Predictions of a model fitted to DFT (not simulated directly)

When a Tl(0001)/Si-terminated A15-type V3Si(111) stack is calculated with ML-r2SCAN+rVV10 (remark: this method failed a lab check), the work of separation is 1.71 J/m².
When Pd3NiSi4(201) surface (space group P2_1/m, no. 11) is calculated with ML-r²SCAN, the surface energy is 1.36 J/m².
We ran ML-r²SCAN on Tc2ThCo8(102) surface (space group C2/m, no. 12) and found that its work function is 4.02 eV.
We ran ML-r2SCAN+rVV10 with HSE06 band edges on P_i in ZnMgCaP2 (space group P3m1, no. 156) (at the chemical potential limit most favorable to the defect) (remark: further charges may be stable) and found that its formation energy with Fermi level in mid gap is 2.53 eV.